| Formula | Space group | System | Theory | Remark | Result |
|---|---|---|---|---|---|
| Fm-3m Li2O(111) on R-3m LiRhO2(10-14) | - | - | ML-r²SCAN+rVV10 with HSE06 band edges | - | valence offset (film less substrate) -1.2 eV |
| AgBa4Ir3 | Pm, No. 6 | neutral Vac_{Ir} defect, Ir-rich growth conditions | ML-DFT (r2SCAN) | - | formation energy 0.6 eV |
| B4C3Cr4Y3 | Imm2, No. 44 | neutral Vac_{B} defect, B-rich growth conditions | ML-DFT (r2SCAN) | - | formation energy 2.4 eV |
| amorphous SiO2/HfO2 with a mixed-oxide dipole layer (75% Y, 25% Pm) | - | - | ML-DFT (r2SCAN) | a learned potential made the glass; this method failed a lab check; the HfO2 is largely crystalline | threshold shift -0.44 V |
| Pna21 BiInO3(010) on Pnma NaMgF3(010), fit 2 | - | - | ML-r²SCAN+rVV10 with HSE06 band edges | - | valence offset (film less substrate) 3.3 eV |
| ZnO | F-43m | Al on Zn's site | ML-hybrid DFT (HSE06) | further charges may be stable | transition level above valence band (+1/0) 2.4 eV |
| C3H13CaO11P | P21, No. 4 | - | ML-r²SCAN+rVV10 | - | mean electron effective mass 6 electron masses |
| Pb(001) on BeAl2O4(100) (olivine structure) | - | - | ML-r²SCAN+rVV10 with HSE06 band edges | - | electron barrier 5.0 eV |